These calculated values have been blurred a little, so none is exact

Within approximate HSE06, Ca on Al's site next to Ge on Al's site in alpha-Al2O3 is found to have a binding energy (positive if they attract) (Ca_Al(-1) + Ge_Al(+1) → Ca_Al–Ge_Al(0)) of 0.51 eV.